# Machine-learning estimates for real and hypothetical materials (not calculations)

ML-r2SCAN+rVV10 gives a-Al17.2In14.8Zn5.3Ga3.7O58.9 (remark: a learned potential made the glass) a formation energy of -2.38 eV/atom.